film of TiN (001) on BaO-terminated cubic perovskite-structured BaZrO3 (001) by ML-r2SCAN+rVV10 (remark: this method failed a lab check) → effective work of adhesion min(W_sep, 2γ_metal) 0.74 J/m^2
film of Ta (110) on Ta-terminated TaN (0001) (tungsten carbide type) by ML-r2SCAN+rVV10 (remark: this method failed a lab check) → effective work of adhesion min(W_sep, 2γ_metal) 5.8 J/m^2
Pb(111) on Sr-ended SrZrO3(010) (orthorhombic perovskite structure) by ML-r2SCAN+rVV10 (remark: this method failed a lab check) → effective work of adhesion min(W_sep, 2γ_metal) 0.54 J/m^2
film of CuZn (110) on M′-fergusonite-structured YTaO4 (010) by ML-r2SCAN+rVV10 (remark: this method failed a lab check) → effective work of adhesion min(W_sep, 2γ_metal) 0.54 J/m^2
film of Pd (111) on α-MoB-structured WB (112) by ML-r2SCAN+rVV10 (remark: this method failed a lab check) → effective work of adhesion min(W_sep, 2γ_metal) 3.78 J/m^2
Ta(110) on Y2SiO5(001) (X2 oxyorthosilicate structure) by ML-r2SCAN+rVV10 (remark: this method failed a lab check) → effective work of adhesion min(W_sep, 2γ_metal) 1.59 J/m^2
film of Mo (110) on antifluorite-structured Na2O (110) by ML-r2SCAN+rVV10 (remark: this method failed a lab check) → effective work of adhesion min(W_sep, 2γ_metal) 1.50 J/m^2
film of Sb (0001) on O-terminated delafossite-structured PtCoO2 (01−11) by ML-r2SCAN+rVV10 (remark: this method failed a lab check) → effective work of adhesion min(W_sep, 2γ_metal) 0.59 J/m^2
film of Rh (111) on B-terminated CuAl2-structured W2B (001) by ML-r2SCAN+rVV10 (remark: this method failed a lab check) → effective work of adhesion min(W_sep, 2γ_metal) 4.97 J/m^2
film of Sn (100) on scheelite-structured HfGeO4 (001) by ML-r2SCAN+rVV10 (remark: this method failed a lab check) → effective work of adhesion min(W_sep, 2γ_metal) 0.425 J/m^2
film of Ta (110) on Ti-terminated orthorhombic perovskite-structured CaTiO3 (010) by ML-r2SCAN+rVV10 (remark: this method failed a lab check) → effective work of adhesion min(W_sep, 2γ_metal) 2.56 J/m^2
film of Sn (100) on B-terminated aluminium diboride-structured MgB2 (0001) by ML-r2SCAN+rVV10 (remark: this method failed a lab check) → effective work of adhesion min(W_sep, 2γ_metal) 1.16 J/m^2
Bi(0001) on In2O3(110) (bixbyite structure) by ML-r2SCAN+rVV10 (remark: this method failed a lab check) → effective work of adhesion min(W_sep, 2γ_metal) 0.63 J/m^2
film of Os (0001) on ZrO2 (−111) (baddeleyite type) by ML-r2SCAN+rVV10 (remark: this method failed a lab check) → effective work of adhesion min(W_sep, 2γ_metal) 1.54 J/m^2
film of Pd (001) on Fe2P-structured Pd2Si (11−21) by ML-r2SCAN+rVV10 (remark: this method failed a lab check) → effective work of adhesion min(W_sep, 2γ_metal) 3.66 J/m^2
film of Hf (0001) on tungsten carbide-structured MoC (10−11) by ML-r2SCAN+rVV10 (remark: this method failed a lab check) → effective work of adhesion min(W_sep, 2γ_metal) 4.33 J/m^2
film of Pt (111) on rock salt-structured HfN (001) by ML-r2SCAN+rVV10 (remark: this method failed a lab check) → effective work of adhesion min(W_sep, 2γ_metal) 4.23 J/m^2
film of Sr (111) on rhenium diboride-structured ReB2 (10−10) by ML-r2SCAN+rVV10 (remark: this method failed a lab check) → effective work of adhesion min(W_sep, 2γ_metal) 0.86 J/m^2
CuZn(110) on NaCl(110) (rock salt structure) by ML-r2SCAN+rVV10 (remark: this method failed a lab check) → effective work of adhesion min(W_sep, 2γ_metal) 0.407 J/m^2
film of Rh (111) on TaN (110) (rock salt type) by ML-r2SCAN+rVV10 (remark: this method failed a lab check) → effective work of adhesion min(W_sep, 2γ_metal) 4.81 J/m^2
film of K (110) on Ti-terminated tetragonal perovskite-structured PbTiO3 (100) by ML-r2SCAN+rVV10 (remark: this method failed a lab check) → effective work of adhesion min(W_sep, 2γ_metal) 0.288 J/m^2
Os(0001) on TiO2(101) (anatase structure) by ML-r2SCAN+rVV10 (remark: this method failed a lab check) → effective work of adhesion min(W_sep, 2γ_metal) 1.16 J/m^2
film of Cu (111) on Co2Si-structured Ni2Si (210) by ML-r2SCAN+rVV10 (remark: this method failed a lab check) → effective work of adhesion min(W_sep, 2γ_metal) 3.46 J/m^2
film of Co (0001) on fluorite-structured CaF2 (111) by ML-r2SCAN+rVV10 (remark: this method failed a lab check) → effective work of adhesion min(W_sep, 2γ_metal) 0.482 J/m^2